At the ML-r2SCAN+rVV10 level, the cubic SrO(100)/hexagonal WS2(0001) interface (remark: this method failed a lab check) shows a work of separation of 0.42 J/m².

At the ML-r2SCAN meta-GGA level, Ba2PaP3 [Immm, orthorhombic] shows an electronic permittivity by r2SCAN of 11.8.

According to ML-r2SCAN+rVV10, Ge0.17Sb0.38Se0.45 glass (remark: a learned potential made the glass) has a Young's modulus of 24.3 GPa.

According to ML-r2SCAN+rVV10, the bcc Nb(100)/tetragonal SrWO4(001) interface (remark: this method failed a lab check) has a work of separation of 1.64 J/m².

According to an ML model of a learned potential, amorphous Se10Ge9Te81 has a density of 5.49 g/cm³.

According to ML-r2SCAN+rVV10 with HSE06 band edges, the Cu(001)/YF3(111) interface has an electron barrier of 4.02 eV.

According to ML-r2SCAN meta-GGA, ScNiAl [Imma] has a bulk modulus of 121 GPa.

According to ML-r2SCAN meta-GGA, the BaMg/a-Al2O3 interface (remark: a learned potential made the glass) has a unrelaxed work of separation of 2.19 J/m².

According to ML-r2SCAN meta-GGA, silicon magnesium titanium oxynitride glass (Mg/(Si+Mg+Ti) = 0.38, Ti/(Si+Mg+Ti) = 0.05, N/(N+O) = 0.25) (remark: a learned potential made the glass) has a formation energy of -2.43 eV/atom.

According to ML-r2SCAN+rVV10, Cr0.1B0.12N0.26H0.52 glass (mass density 2.002 g cm⁻³) (remark: a learned potential made the glass) has a formation energy of -0.46 eV/atom.

According to ML-r2SCAN meta-GGA, a neutral O-site vacancy in Eu3V2O8 [Pmc2_1, orthorhombic] (in the oxygen-rich limit) has a defect formation energy of 4.77 eV.

At the ML-G0W0 from HSE06 with spin-orbit coupling level, Th3Pt4Sb4 [P-43m] shows an estimated band gap of 0.88 eV.

At the ML-r2SCAN meta-GGA level, copper containing dissolved barium at 750 kelvin shows a free energy of segregation to grain boundaries of -2.28 eV.

According to ML-HSE06 + spin-orbit coupling, the InxGa1−xAs (x = 0.4375)/InxAl1−xAs (x = 0.875) heterojunction on a (001) InAs0.6875P0.3125 substrate (remark: this method failed a lab check) has an electron barrier from the first layer into the second of 0.06 eV.

According to ML-r2SCAN with HSE06 band edges, the MnPt3/diamond(110) contact (remark: this method failed a lab check) has an electron barrier of 4.14 eV.

At the ML-r2SCAN meta-GGA level, the (112) surface of Y6CuZn5 [Immm, orthorhombic] shows an adsorption energy of H2O by r2SCAN of -0.96 eV.

According to ML-r2SCAN+D4, FeBeSi [Immm, orthorhombic] has a bulk modulus of 215 GPa.

According to ML-r2SCAN+rVV10 with HSE06 band edges, a Ti-site vacancy in Ag4TiTe4 [I-42m, tetragonal] (at the defect's most favorable μ limit) (remark: further charges may be stable) has a formation energy with Fermi level in mid gap of 1.19 eV.

At the ML-r2SCAN+rVV10 with HSE06 band edges level, tetragonal PrOI(001) on a hexagonal WSe2(0001) substrate (remark: 4f levels left out) shows a valence offset (film less substrate) of -1.81 eV.

At the ML-r2SCAN+rVV10 with HSE06 band edges level, monolayer WSe2 on Sb(0001) (remark: this method failed a lab check) shows an electron barrier of 0.60 eV.

According to ML-r2SCAN meta-GGA, the (210) surface of YAsSe [Pnma] has a surface energy of 0.70 J/m².

At the ML-r2SCAN meta-GGA level, the (001) surface of FeAlO3 [Pnma, orthorhombic] (from the bulk band edges) shows an ionization potential of 6.60 eV.

At the ML-r2SCAN meta-GGA level, CaPd2InZn [I4mm, tetragonal] shows a bulk modulus of 79 GPa.

At the ML-r2SCAN+rVV10 level, K3Re2OBr10 [I4/mmm, tetragonal] shows a hole mass of 3.5 m_e.

At the ML-r2SCAN+U level, Mn2RuO6 [Pnnm] shows a plasma frequency of 0.84 eV.

According to ML-r2SCAN meta-GGA, dilute-limit Ga incorporation in La [P6_3/mmc, hexagonal] has a heat of solution from its element of -0.91 eV.

At the ML-r2SCAN meta-GGA level, a neutral Mg vacancy in Ta3Mg2N [P4132] (Mg-rich) shows a defect formation energy of 1.78 eV.

According to ML-r2SCAN+rVV10, Si–B–C glass (30 at.% Si, 29 at.% B and 41 at.% C, mass density 2.629 g cm⁻³) (remark: a learned potential made the glass) has a Young's modulus of 279 GPa.

According to ML-r2SCAN meta-GGA, NbMn3 [Pm-3m, cubic] has a resistivity at 300 K of 32.7 μΩ cm.

At the ML-r2SCAN+U level, Ra4Bi3MoO12 [Im-3m, cubic] shows an energy of formation of -2.20 eV per atom.

According to ML-r2SCAN meta-GGA, a neutral N-site vacancy in Li17Mg15N16 [Cmm2, orthorhombic] (in the nitrogen-rich limit) has a defect formation energy of 1.01 eV.

At the ML-r2SCAN meta-GGA level, amorphous P7Se73S20 (remark: a learned potential made the glass) shows a static dielectric constant of 7.5.